Estimates from a network trained on simulations for real and hypothetical materials (not first-principles results).

Q: What does ML-DFT-r2SCAN give for an amorphous SiO2/HfO2 gate stack with 50% Cs–50% Po oxide dipole layer (remark: a learned potential made the glass; this method failed a lab check; the HfO2 is largely crystalline)?
A: The V_t shift is -1.61 V.

Q: What does ML-r2SCAN+rVV10 give for amorphous Zn64W23Ge13 oxide (remark: a learned potential made the glass)?
A: The tensile modulus is 66 GPa.

Task: estimate the ML-DFT-HSE06 result for Ag2Br3 in R-3c.
Answer: predicted energy band gap 0.0 eV

Q: What does ML-r2SCAN+U give for Sr15Cu8SnIr8O48 in P1?
A: The compression modulus is 131 GPa.

Task: estimate the ML-HSE06 + SOC result for the SiSn (Sn fraction 0.0625)/In0.0625Al0.375Ga0.5625P interface grown on Ge(001) (remark: this method failed a lab check).
Answer: electron barrier from Si0.9375Sn0.0625 into In0.0625Al0.375Ga0.5625P 0.4 eV

Q: What does ML-r2SCAN with HSE06 band edges give for Sb/diamond (110) (remark: this method failed a lab check)?
A: The Schottky barrier Φ_n is 4.1 eV.

Task: estimate the ML model of a dielectric-dependent hybrid + SOC result for PbZrO3/LaSc0.75Lu0.25O3 on LaInO3(001) (remark: this method failed a lab check).
Answer: hole barrier from PbZrO3 into LaSc0.75Lu0.25O3 0.6 eV

Task: estimate the ML-r2SCAN with HSE06 band edges result for Te_{As} in AlBiAs in P21/c (growth conditions most conducive to defect formation) (remark: further charges may be stable).
Answer: defect formation energy at mid-gap 0.7 eV